Surrogate-model predictions

formula; method; remark; work of interfacial separation [J m-2]
Pm-3m CuAu3(110) on Fd-3m CoAl2O4(110); ML-predicted r2SCAN+rVV10; this method failed a lab check: work of separation; 1.53
SrPd5(0001) deposited on InTaO4(010); ML-predicted r2SCAN+rVV10; this method failed a lab check: work of separation; 1.62
Ni3N(10-11) deposited on CaMg2N2(0001); ML-predicted r2SCAN+rVV10; this method failed a lab check: work of separation; 2.35
R-3m PdCoO2(01-12) on Ibam Na3AgO2(011); ML-predicted r2SCAN+rVV10; this method failed a lab check: work of separation; 1.18